Predictions of a model fitted to DFT (not first-principles results)

With ML-DFT-r2SCAN, we obtain for the silver neodymium iridium oxide AgNd₂IrO₆ in P2₁/c, No. 14 a spacing between the uppermost valence band and the next one of like spin of 0.002 eV.
With ML-r2SCAN+U, we obtain for Tl3Cu2V2O8 in P-1 a spacing between the uppermost valence band and the next one of like spin of 0.056 eV.
Calculations on the sodium cerium tantalum oxide NaCe₂TaO₆ in P3̄, No. 147 with ML-r2SCAN+U yield a spacing between the uppermost valence band and the next one of like spin of 0.003 eV.
With ML-r2SCAN+U, we obtain for the rubidium sodium uranium bromide Rb₂NaUBr₆ in P2₁/c, No. 14 a spacing between the uppermost valence band and the next one of like spin of 0.000 eV.
Calculations on GeLaFeRhO₆ in Pc, No. 7 with ML-r2SCAN+U yield a spacing between the uppermost valence band and the next one of like spin of 0.006 eV.
With ML-DFT-r2SCAN, we obtain for the calcium lanthanum iridium oxide Ca₄LaIr₂O₁₀ in Cmc2₁, No. 36 a spacing between the uppermost valence band and the next one of like spin of 0.003 eV.
With ML-r2SCAN+rVV10, we obtain for the lanthanum manganese indium selenide LaMnInSe₃ in Pnma, No. 62 a spacing between the uppermost valence band and the next one of like spin of 0.016 eV.
Calculations on MoP₂O₇ in P1̄, No. 2 with ML-r2SCAN+U yield a spacing between the uppermost valence band and the next one of like spin of 0.029 eV.
With ML-r2SCAN+U, we obtain for the rubidium manganese rhodium fluoride RbMnRhF₆ in Imma, No. 74 a spacing between the uppermost valence band and the next one of like spin of 0.159 eV.
With ML-DFT-r2SCAN, we obtain for the barium palladium neptunium oxide BaPdNpO₆ in P312, No. 149 a spacing between the uppermost valence band and the next one of like spin of 0.203 eV.
With ML-DFT-r2SCAN, we obtain for CuMnP₄O₁₂ in C2/c, No. 15 a spacing between the uppermost valence band and the next one of like spin of 0.003 eV.
Calculations on the cesium cobalt aluminum fluoride CsCoAlF₆ in I4/mmm, No. 139 with ML-r2SCAN+U yield a spacing between the uppermost valence band and the next one of like spin of 0.021 eV.